| Compound | Space group | System | Theory | Result |
|---|---|---|---|---|
| CaLu3AlSiO9 | P21/c | - | ML-r²SCAN | mean κ_lat at room temperature with no phonon–isotope scattering (r2SCAN phonon BTE) 1.93 W/m-K |
| In2Ag2SeO3 | C2 | evaluated at temperature T = 300 K | ML-r²SCAN | phonon thermal conductivity of the isotopically pure crystal 0.69 W/m-K |
| Mn3MgBr8 | R-3m | evaluated at temperature T = 300 K | ML-r2SCAN+U+rVV10 | phonon thermal conductivity of the isotopically pure crystal 2.37 W/m-K |
| HgCa2Sb2 | Cmc2_1 | evaluated at temperature T = 300 K | ML-r2SCAN+rVV10 | phonon thermal conductivity of the isotopically pure crystal 0.76 W/m-K |